amorphous C93Y7 at 2.289 g/cm³ / ML-r²SCAN+rVV10 (remark: a learned potential made the glass) / elastic modulus (E) 250 GPa
CaMg5Sb4 in P-3m1 / ML-r²SCAN / K0 44.6 GPa
YAl3Fe2Si14Ni8 in Pmm2, #25 / ML-r²SCAN / shear modulus of elasticity 89 GPa
Zr5CoMoO7 in Ama2, #40, (1 1 1) surface plane / ML-RPBE / hydrogen adsorption energy calculated with the RPBE functional -0.80 eV
hexagonal CdSe(11-20) covered by KCl(100) / ML-r²SCAN+rVV10 with HSE06 band edges / valence band offset of KCl with respect to CdSe -2.19 eV
Sc2Sn3Si2 in C2/m / ML-r²SCAN / plasma energy ħω_p 4.10 eV
FeRu2MnGeSi3 in P21, #4, (1 0 0) surface plane / an ML model of the study of adsorption in HSE06 (starting from r²SCAN's structures) / hybrid-DFT (HSE06) adsorption energy for *F -0.62 eV
TiPt8 in I4/mmm, #139, Ti–Pt antisite pair, charge: 0 / ML-r²SCAN / site-exchange energy for two neighboring atoms 1.09 eV